Estimates from a network trained on simulations (not simulated directly)

1. Y6TeSe6S2 (Pmm2): ML-r²SCAN+rVV10 and r²SCAN total intensity of the IR-active modes 6170 km/mol
2. SnTa<sub>2</sub>O<sub>6</sub> (#160), evaluated at temperature T = 300 K: ML-r2SCAN median group velocity of heat-carrying phonons 2.09 km/s
3. Sm<sub>2</sub>HfZrN<sub>4</sub> (#10): ML-r2SCAN A<sub>U</sub> 0.033
4. Ge<sub>2</sub>SnGa (#123): ML-r2SCAN resistivity × MFP along the best axis 9.5 ×10⁻¹⁶ Ω m²
5. NaY3CuAu3Ge4 (R-3m): ML-PBEsol density of states at the Fermi level 0.280 per eV per atom
6. Pd<sub>5</sub>AgS (#123): ML-r2SCAN longitudinal wave speed c<sub>L</sub> 4.50 km/s
7. KAuO<sub>2</sub>(011) [Pmmm] on a Mo<sub>5</sub>Si<sub>3</sub>(101) [I4/mcm] substrate: ML-r²SCAN+rVV10 shortest film–substrate distance 1.85 Å
8. Y<sub>3</sub>InN<sub>4</sub> (#166): ML-r²SCAN shifted to the HSE06 gap real refractive index (589 nm) 2.89